Estimates only: a machine-learned model predicted what each named method would give, and no value below is a calculation or measurement. Some random noise has been added.

The ML-HSE06 hybrid DFT result for the binding energy (positive if they attract) (between neutral defects) of interstitial Cr next to interstitial Li in alpha-quartz GeO2 (P3121) is 0.4 eV.
Entry for a complex of platinum in an interstitial position and arsenic at a substitutional site in diamond-cubic Ge: ML-HSE06 hybrid DFT binding energy of the complex for neutral defects (> 0 is attractive) = 0.3 eV.
The ML-HSE06 hybrid DFT association energy (neutral defects, > 0 is attractive) for the Ru-Nb pair (RuB–NbB) in cubic BAs is about 1.0 eV.
Going by ML-HSE06 hybrid DFT, the pairing energy (> 0 is attractive) for neutral defects for the Sc_i–Fe_i center in tetragonal HfSiO4 (hafnium silicate) (I41/amd) should be about 0.18 eV.
For the impurity-modified work of separation for the Ir (111)/TiN (110) junction incorporating 1.0e15 chlorine atoms per square centimetre (remark: not checked against measurements), the ML-r2SCAN meta-GGA value is 0.7 J m⁻².
Density functional theory with ML-HSE06 hybrid DFT puts the interstitial trapping energy for the complex formed when a single zinc interstitial joins a vacancy with one P on neighbouring lattice sites in diamond-cubic germanium (#227) (remark: all defects neutral) at about 4.46 eV.
For reference, the ML-r2SCAN meta-GGA interface segregation energy for an extra titanium atom between lattice sites at the Ge (110) face beneath a layer of Yb (fcc) (remark: an idealized interface) is -2.6 eV.
For the binding energy Eb (neutral pair from neutral constituents, isolated defects minus complex) of the Se–Ni complex (Se_N–Niᵢ) in wurtzite gallium mononitride (P6₃mc, #186), ML-HSE06 hybrid DFT yields about 0.5 eV.
The ML-r2SCAN+rVV10 functional places the work of separation for the interface between Al$_3$Sc (111) and B-terminated HfB$_2$ (0001) containing 5.4 chromium atoms per square nanometre (remark: this method has passed no lab check, and failed one on pairs that react) at 4.08 J m⁻².
Turning to an extra ruthenium atom between lattice sites at an interface site in the Y/Ge (111) stack (remark: an idealized interface), the ML-r2SCAN meta-GGA dopant segregation energy (positive if the dopant prefers the semiconductor interior to every interface site) amounts to -1.8 eV.
The ML-r2SCAN meta-GGA value of the bulk-to-interface transfer energy (dopant energy at the best interface site minus that in the semiconductor) for the sulfur interstitial at the plane of contact between HfN and Si (110) (remark: an idealized interface) is -3.2 eV.
Method: ML-r2SCAN+rVV10; property: relaxed separation energy per unit area; structure: a film of Sr (111) on W-terminated WC (0001) with carbon at a coverage of 0.86 ML at the interface (remark: this method has passed no lab check, and failed one on pairs that react); value: 2.8 J m⁻².
In ML-HSE06 hybrid DFT, the binding energy of the complex for neutral pair from neutral constituents (energy cost of separating the pair) associated with the (Co(Ge)–Co(Ge)) defect complex in zinc-blende Si0.5Ge0.5 (an ordered alloy) is 0.3 eV.
For the C_Ge substitutional defect in the interfacial region of Y$_3$Si$_5$/Ge (110) (remark: an idealized interface), ML-r2SCAN meta-GGA gives the dopant segregation energy (positive if the dopant prefers the semiconductor interior to every interface site) as -1.1 eV.
With the ML-HSE06 hybrid DFT functional, the binding energy (positive if they attract) (between neutral defects) for Sn on Al's site next to interstitial Hf in theta-Al2O3 (C2/m) works out to 1.2 eV.
Here the E_bind for neutral pair from neutral constituents (energy released on pairing) for P on Ge's site next to Sn on Si's site in zinc-blende SiGe (F-43m, an ordered alloy) is given by ML-HSE06 hybrid DFT as 0.5 eV.
